Machine-learning estimates, not calculations

We ran ML-predicted r2SCAN+rVV10 on Pt3Si(110) deposited on IrO2(101) and found that its ideal work of separation (W_sep) is 2.78 J m⁻². We ran ML-predicted r2SCAN+rVV10 on Sc5Si3(0001) deposited on Zr5Si3(0001) and found that its ideal work of separation (W_sep) is 3.75 J m⁻². We ran ML-predicted r2SCAN+rVV10 on P6/mmm FeSn(20-21) on P63/mmc Os(10-11) and found that its ideal work of separation (W_sep) is 4.21 J m⁻². We ran ML-predicted r2SCAN+rVV10 on CoAl(110) in contact with Sc2O3(110) (remark: this method failed a lab check: a work of adhesion's change between two substrates) and found that its separation work is 1.16 J m⁻².